Approximate values: calculated results with some random noise added.

Within the approximate r2SCAN approximation, the top of the highest hop in which the guest moves for Mg migration by the vacancy mechanism in Nb (Im-3m, bcc, on Nb's site, paired with a vacancy of Nb) takes the value 0.3 eV.
Result for Ni migration by the vacancy mechanism in W (Im-3m, bcc, on W's site, paired with a vacancy of W), approximate r2SCAN level, top of the highest hop in which the guest moves: about 1.5 eV.
Going by approximate r2SCAN, the top of the highest hop in which the guest moves for diffusion of the $\mathrm{S_{O}}$-$\mathrm{Va_{O}}$ complex in ZnO (neutral charge state) (remark: In r2SCAN, at the highest saddle, a mostly filled level lies 0.18 eV above the host's conduction edge, so with that method's gap the defect may not hold this charge there) should be about 2.1 eV.
Next is diffusion of the $\mathrm{Te_{As}}$-$\mathrm{Va_{As}}$ complex in AlAs (neutral charge state), where approximate HSE06 puts the top of the highest hop in which the guest moves at about 2.07 eV.
With approximate r2SCAN, the top of the highest hop in which the guest moves for Si migration by the vacancy mechanism in TiN (Fm-3m, rock-salt, on Ti's site, paired with a vacancy of Ti) (remark: The lowest form has the vacancy as far from the guest as the definition allows, so they may repel, and be kept together only by the definition) is about 1.4 eV.
Approximate HSE06 | diffusion of the $\mathrm{Li_{Cd}}$-$\mathrm{Va_{Cd}}$ complex in CdTe (3- charge state) (remark: The guest and the vacancy have formal charges of one sign, so they may repel, and be kept together only by the definition) | top of the highest hop in which the guest moves | about 0.68 eV
For reference, the approximate r2SCAN top of the highest hop in which the guest moves for diffusion of the $\mathrm{Re_{Al}}$-$\mathrm{Va_{Al}}$ complex in Al (remark: The lowest form has the vacancy as far from the guest as the definition allows, so they may repel, and be kept together only by the definition) is 2.2 eV.
For diffusion of the $\mathrm{Cl_{Se}}$-$\mathrm{Va_{Se}}$ complex in ZnSe (3+ charge state) (remark: The guest and the vacancy have formal charges of one sign, so they may repel, and be kept together only by the definition), we find the approximate HSE06 top of the highest hop in which the guest moves to be 1.0 eV.
If approximate HSE06 is used for diffusion of the $\mathrm{Cl_{Se}}$-$\mathrm{Va_{Se}}$ complex in ZnSe (3+ charge state) (remark: The guest and the vacancy have formal charges of one sign, so they may repel, and be kept together only by the definition), the resulting top of the highest hop in which the guest moves is 0.5 eV.
The value we adopt for the approximate HSE06 top of the highest hop in which the guest moves of diffusion of the $\mathrm{Al_{C}}$-$\mathrm{Va_{C}}$ complex in C (Fd$\bar{3}$m, diamond-cubic, 2- charge state, unpaired electrons: 1) (remark: The r2SCAN search in the smaller supercell gave a path whose top lies 0.2 eV above this path's highest saddle in that same cell) is 6.88 eV.
For As migration by the vacancy mechanism in Ge (Fd-3m, diamond-cubic, on Ge's site, paired with a vacancy of Ge, charge -2, unpaired electrons: 1) (remark: At the lowest form or the saddle a carrier is only weakly bound, and spreads over much of the supercell; The program warned of excitonic_instability at the lowest form or on the highest hop, so an electronic state may not be the lowest), we find the approximate r2SCAN top of the highest hop in which the guest moves to be 0.40 eV.
We report the approximate r2SCAN top of the highest hop in which the guest moves for diffusion of the $\mathrm{W_{Ti}}$-$\mathrm{Va_{Ti}}$ complex in Ti (P6$_{3}$/mmc, hcp) as about 0.38 eV.
With the approximate HSE06 functional, the top of the highest hop in which the guest moves for diffusion of the $\mathrm{F_{O}}$-$\mathrm{Va_{O}}$ complex in HfSiO$_{4}$ (I4$_{1}$/amd, zircon-type, 3+ charge state) (remark: The guest and the vacancy have formal charges of one sign, so they may repel, and be kept together only by the definition; The r2SCAN search in 324 sites also met a path whose top is at only about 1.7 eV) works out to 2.18 eV.
The approximate HSE06 top of the highest hop in which the guest moves for diffusion of the $\mathrm{S_{O}}$-$\mathrm{Va_{O}}$ complex in HfSiO$_{4}$ (I4$_{1}$/amd, zircon-type, neutral charge state) (remark: At the highest saddle the closed shell isn't the lowest electronic state) is 3.70 eV.
For the top of the highest hop in which the guest moves of diffusion of the $\mathrm{Te_{Si}}$-$\mathrm{Va_{Si}}$ complex in SiC (P6$_{3}$mc, 4H, 1+ charge state, unpaired electrons: 1), approximate r2SCAN yields about 4.67 eV.
